Machine-learning estimates, not calculations

According to ML-predicted r²SCAN+rVV10, orthorhombic IrSi(011) covered by orthorhombic ScGe(111) has a work of separation (WoS) of 2.5 J m-2.
According to ML-predicted r²SCAN+rVV10, Fm-3m TiC(100) on Pmn21 Cu2ZnSiS4(010) (remark: this method failed a lab check: work of separation) has a work of separation (WoS) of 0.8 J m-2.
At the ML-predicted r²SCAN+rVV10 level, cubic RbBr(100) covered by monoclinic TaSe3(10-2) (remark: this method failed a lab check: work of separation) shows a work of separation (WoS) of 0.2 J m-2.
According to ML-predicted r²SCAN+rVV10, Cmcm YSi(001) on I41/amd Mo2N(001) has a work of separation (WoS) of 2.5 J m-2.
According to ML-predicted r²SCAN+rVV10, P63/mmc Pm(0001) on Pm-3m TmAu(111) has a work of separation (WoS) of 2.3 J m-2.
At the ML-predicted r²SCAN+rVV10 level, cubic NbIr3(110) covered by tetragonal NbIr(100) shows a work of separation (WoS) of 7.2 J m-2.
According to ML-predicted r²SCAN+rVV10, cubic TaN(100) covered by cubic Po(100) has a work of separation (WoS) of 1.2 J m-2.
According to ML-predicted r²SCAN+rVV10, Pnnm PtGe2(110) on P42/nmc HfO2(100) (remark: this method failed a lab check: work of separation) has a work of separation (WoS) of 0.8 J m-2.
According to ML-predicted r²SCAN+rVV10, cubic TaC(100) covered by cubic Au(111) has a work of separation (WoS) of 1.7 J m-2.
According to ML-predicted r²SCAN+rVV10, cubic Nb3Ge(110) covered by cubic LaMg3(110) has a work of separation (WoS) of 2.8 J m-2.
According to ML-predicted r²SCAN+rVV10, hexagonal C(0001) covered by tetragonal IrO2(101) has a work of separation (WoS) of 0.4 J m-2.
At the ML-predicted r²SCAN+rVV10 level, P42/mnm MnF2(110) on P-3m1 MgBr2(0001) shows a work of separation (WoS) of 0.2 J m-2.
At the ML-predicted r²SCAN+rVV10 level, hexagonal CuScO2(11-20) covered by orthorhombic Ca3Ti2O7(100) shows a work of separation (WoS) of 1.6 J m-2.
According to ML-predicted r²SCAN+rVV10, Fm-3m Ir(110) on F-43m ZnSe(110) (remark: this method failed a lab check: work of separation) has a work of separation (WoS) of 2.6 J m-2.
According to ML-predicted r²SCAN+rVV10, cubic K3AuO(100) covered by cubic MgIn2S4(100) has a work of separation (WoS) of 0.8 J m-2.
According to ML-predicted r²SCAN+rVV10, tetragonal Sn(110) covered by cubic ScS(100) has a work of separation (WoS) of 0.9 J m-2.